# A fitted model's guesses for possibly hypothetical materials (not calculations)

orthorhombic CdGeO$_{3}$(120) surface (space group Pnma) | ML-r2SCAN | IP: 7.03 eV
hexagonal intermetallic MgCa (space group P$\bar{6}$2m) | ML-r2SCAN | plasma frequency: 4.70 eV
hexagonal Mo$_{2}$Se$_{3}$S (space group P$\bar{6}$m2), temperature: 300 | ML-r²SCAN+rVV10 | lattice contribution to the thermal conductivity at room temperature (directional average, single isotope per element, r2SCAN + BTE): 48 W m-1 K-1
cubic Ti$_{7}$SiSb$_{8}$(100) surface (space group Fm$\bar{3}$m) | ML-RPBE | DFT-RPBE CH$_{3}$ adsorption energy: 0.60 eV
La3Y3Zr2B2 (space group Cmcm) | ML-r²SCAN+rVV10 | shear modulus G: 26.7 GPa
MgHf2O5 (space group Cmcm), (110) surface | ML-r2SCAN | IP: 6.77 eV
La6Y18Ag4SnRh3 (space group I4/mmm) | ML-r2SCAN | plasma frequency: 1.67 eV
monoclinic aluminum niobium nitride Al$_{6}$Nb$_{2}$N (space group C2/m) | ML-r²SCAN, from the Fermi surface | average plasma frequency ω$_{p}$: 3.91 eV
Tl (0001)–LaScO$_{3}$ (010) interface | ML-r²SCAN+rVV10 (remark: this method failed a lab check) | work of separation (WoS): 1.03 J/m2
cubic intermetallic Pt$_{3}$Al$_{7}$ (space group Im$\bar{3}$m), single Al ↔ Pt site swap, charge: 0 | ML-r2SCAN | formation energy of a close antisite pair: 2.43 eV
monoclinic Ag$_{2}$HgSiSe$_{3}$S (space group Cm), vacant S site | ML-HSE06 (remark: further charges may be stable) | charge-state transition level (−/0) referenced to the VBM: 1.03 eV
Ir$_{2}$P (111) (Fm$\bar{3}$m) on Mo$_{2}$N (101) (I4$_{1}$/amd) | ML-r²SCAN+rVV10 (remark: this method failed a lab check) | work of interfacial separation: 4.76 J/m2
Pn-3m SiC2N4(110) on Fm-3m NaF(100), fit 2 | ML-r²SCAN+rVV10 (remark: this method failed a lab check) | work of interfacial separation: 0.12 J/m2
amorphous La61Zr39 oxide | ML-r²SCAN+rVV10 (remark: a learned potential made the glass) | modulus of elasticity: 96 GPa
C14H10AuN3Pd (space group C2/c) | ML-r²SCAN+rVV10 | effective mass (holes): 3.9 m_e
melt-quenched amorphous Ge$_{18}$Si$_{6}$Sb$_{6}$Te$_{70}$ (at.%) | ML-r²SCAN+D3 (remark: a learned potential made the glass) | energy of formation (E$_{form}$): 0.05 eV per atom